Estimated by a model fitted to DFT

With surrogate r²SCAN+rVV10, we obtain for cubic ScPt₃(100) covered by tetragonal Ta₂Ni(101) a work of interfacial separation of 5.08 J/m2.
Calculations on orthorhombic LaAsTe(001) covered by orthorhombic RuAs₂(010) with surrogate r²SCAN+rVV10 yield a work of interfacial separation of 0.97 J/m2.
Calculations on Fm-3m Pb(111) on Pn-3m SiC2N4(111) with surrogate r²SCAN+rVV10 (remark: this method failed a lab check: work of separation) yield a work of interfacial separation of 0.66 J/m2.
With surrogate r²SCAN+rVV10, we obtain for Pm-3m NdZn(111) on Fm-3m HfO2(110) (remark: this method failed a lab check: work of separation) a work of interfacial separation of 1.59 J/m2.
With surrogate r²SCAN+rVV10, we obtain for I4/mmm ZrH2(112) on Pnma Ca2Sn(100) (remark: this method failed a lab check: work of separation) a work of interfacial separation of 1.7 J/m2.
With surrogate r²SCAN+rVV10, we obtain for orthorhombic BiInO₃(110) covered by tetragonal PrSF(001) a work of interfacial separation of 0.85 J/m2.
Calculations on Fm-3m Al(111) on Fm-3m BaTe(100) with surrogate r²SCAN+rVV10 (remark: this method failed a lab check: work of separation) yield a work of interfacial separation of 0.53 J/m2.
Calculations on cubic SrCl₂(111) covered by cubic Si(111) with surrogate r²SCAN+rVV10 yield a work of interfacial separation of 0.7 J/m2.
Calculations on rhombohedral RbTbSe₂(0001) covered by rock-salt InTe(111) with surrogate r²SCAN+rVV10 (remark: this method failed a lab check: work of separation) yield a work of interfacial separation of 0.43 J/m2.
With surrogate r²SCAN+rVV10, we obtain for P-AuBr(001) covered by tetragonal Ba₃In₂O₆(001) a work of interfacial separation of 0.3 J/m2.
Calculations on orthorhombic Ca₃SiO(110) covered by rhombohedral RbTmO₂(0001) with surrogate r²SCAN+rVV10 yield a work of interfacial separation of 0.38 J/m2.
With surrogate r²SCAN+rVV10, we obtain for cubic AlAs(110) covered by tetragonal Cu₂ZnSiTe₄(110) a work of interfacial separation of 0.87 J/m2.
With surrogate r²SCAN+rVV10, we obtain for enargite-type Cu₃PSe₄(110) covered by orthorhombic Ni₃B(001) (remark: this method failed a lab check: work of separation) a work of interfacial separation of 2.23 J/m2.
With surrogate r²SCAN+rVV10, we obtain for P-62m Pd2Si(0001) on Fm-3m Pd(100) a work of interfacial separation of 3.56 J/m2.
Calculations on orthorhombic Ba₃P₄(010) covered by rhombohedral CuGaO₂(011̄2) with surrogate r²SCAN+rVV10 yield a work of interfacial separation of 0.87 J/m2.
With surrogate r²SCAN+rVV10, we obtain for Fm-3m Pd(100) on P21/m MoTe2(001) a work of interfacial separation of 1.8 J/m2.
With surrogate r²SCAN+rVV10, we obtain for cubic PbS(100) covered by cubic ZnAl₂O₄(100) a work of interfacial separation of 1.35 J/m2.
With surrogate r²SCAN+rVV10, we obtain for δ-Ni₂Si(101) covered by orthorhombic Cr₃C₂(001) a work of interfacial separation of 4.23 J/m2.
With surrogate r²SCAN+rVV10, we obtain for Co(0001) on TaN-ended TaN(0001) (ε-TaN structure) (remark: this method has passed no lab check, and failed one on pairs that react) a work of separation (WoS) of 2.74 J/m2.
With surrogate r²SCAN+rVV10, we obtain for cubic Yb(100) covered by orthorhombic ZrPtGe(100) a work of interfacial separation of 2.88 J/m2.
Calculations on orthorhombic BaSiN₂(010) covered by fcc Ag(111) with surrogate r²SCAN+rVV10 (remark: this method failed a lab check: work of separation) yield a work of interfacial separation of 0.61 J/m2.
With surrogate r²SCAN+rVV10, we obtain for chalcopyrite CuAlTe₂(110) covered by cubic V₃Sb(110) (remark: this method failed a lab check: work of separation) a work of interfacial separation of 2.95 J/m2.
Calculations on the Pd(111)–V₂C(111) interface with surrogate r²SCAN+rVV10 (remark: this method has passed no lab check, and failed one on pairs that react) yield a work of separation (WoS) of 4.1 J/m2.
With surrogate r²SCAN+rVV10, we obtain for tetragonal SnO₂(100) covered by CsCl-type PrHg(110) (remark: this method failed a lab check: work of separation) a work of interfacial separation of 2.83 J/m2.
With surrogate r²SCAN+rVV10, we obtain for cubic YPd₃(100) covered by hexagonal TaSi₂(0001) a work of interfacial separation of 4.12 J/m2.
Calculations on cubic BeS(110) covered by SiO₂(100) [P4₁2₁2] with surrogate r²SCAN+rVV10 yield a work of interfacial separation of 2.14 J/m2.
With surrogate r²SCAN+rVV10, we obtain for rhombohedral BaSiF₆(101̄0) covered by cubic LaSe(100) (remark: this method failed a lab check: work of separation) a work of interfacial separation of 0.53 J/m2.
With surrogate r²SCAN+rVV10, we obtain for tetragonal CsAgO(100) covered by body-centered tetragonal In(101) (remark: this method failed a lab check: work of separation) a work of interfacial separation of 0.51 J/m2.
With surrogate r²SCAN+rVV10, we obtain for cubic GeTe(110) covered by cubic LaTe(100) (remark: this method failed a lab check: work of separation) a work of interfacial separation of 1 J/m2.
With surrogate r²SCAN+rVV10, we obtain for orthorhombic HfGeTe₄(010) covered by cubic Mg₂Ge(110) a work of interfacial separation of 0.47 J/m2.
With surrogate r²SCAN+rVV10, we obtain for I41md NbP(101) on Pm-3m Ti3AlN(111) a work of interfacial separation of 3.85 J/m2.
Calculations on monoclinic Nb₆C₅(021) covered by L10 MnPt(101) with surrogate r²SCAN+rVV10 yield a work of interfacial separation of 3.45 J/m2.